Estimated by a model fitted to DFT

At the estimated r2SCAN+rVV10 level, I4/mcm Co2B(101) on Fd-3m LaPt2(100) shows a work of separation of 3.18 J/m².
According to estimated r2SCAN+rVV10, monoclinic TaAs₂ (101̄) grown on D019 Ti₃Al (202̄1) has a work of separation of 3.36 J/m².